Machine-learning estimates, not calculations

According to ML-predicted r²SCAN+rVV10, a trigonal hafnium ditelluride (0001)/hexagonal CaIn2P2(0001) stack (remark: this method failed a lab check: work of separation) has a separation work of 0.91 J/m^2.

At the ML-predicted r²SCAN+rVV10 level, a CsCl-type PrCd(110)/pyrochlore calcium pyrotantalate (110) stack (remark: this method failed a lab check: work of separation) shows a separation work of 1.24 J/m^2.

According to ML-predicted r²SCAN+rVV10, a hexagonal tungsten carbide (10-10)/cubic lanthanum dihydride (111) stack has a separation work of 3.14 J/m^2.

According to ML-predicted r²SCAN+rVV10, I-43d Cu15Si4(100) on I4/mmm Ba2ZrO4(001) (remark: this method failed a lab check: work of separation) has a separation work of 1.55 J/m^2.

At the ML-predicted r²SCAN+rVV10 level, an antiperovskite K3OI(100)/cubic barium fluoride (111) stack shows a separation work of 0.55 J/m^2.

At the ML-predicted r²SCAN+rVV10 level, a pyrite-type copper disulfide (100)/tetragonal bismuth oxyselenide (101) stack (remark: this method failed a lab check: work of separation) shows a separation work of 0.41 J/m^2.

At the ML-predicted r²SCAN+rVV10 level, P4/mmm CuAu(110) on Pm-3m ErMg(111) shows a separation work of 3.01 J/m^2.

According to ML-predicted r²SCAN+rVV10, lithium oxide (111) covered by rhenium(0001) (remark: this method failed a lab check: a work of adhesion's change between two substrates) has an ideal work of separation (W_sep) of 0.65 J/m^2.

At the ML-predicted r²SCAN+rVV10 level, a tetragonal NbPd3(112)/orthorhombic platinum monogermanide (001) stack shows a separation work of 2.94 J/m^2.

At the ML-predicted r²SCAN+rVV10 level, a cubic YbHg(111)/hexagonal titanium(0001) stack shows a separation work of 2.55 J/m^2.

At the ML-predicted r²SCAN+rVV10 level, I41md NbAs(001) on P6/mmm LaZn5(11-21) shows a separation work of 3.42 J/m^2.

At the ML-predicted r²SCAN+rVV10 level, a cementite-type Cr3C(001)/anti-PbCl2-type cesium sulfide (101) stack (remark: this method failed a lab check: work of separation) shows a separation work of 1.13 J/m^2.

According to ML-predicted r²SCAN+rVV10, a rutile ruthenium dioxide (101)/tetragonal Nb5Se4(110) stack has a separation work of 2.16 J/m^2.

At the ML-predicted r²SCAN+rVV10 level, a hexagonal samarium(0001)/hexagonal neodymium(0001) stack shows a separation work of 1.93 J/m^2.

At the ML-predicted r²SCAN+rVV10 level, rutile-structured silica(110) covered by rhodium(111) (remark: this method failed a lab check: a work of adhesion's change between two substrates) shows an ideal work of separation (W_sep) of 0.95 J/m^2.

According to ML-predicted r²SCAN+rVV10, P4/mbm Nb3B2(100) on Immm Ti3B4(001) has a separation work of 4.02 J/m^2.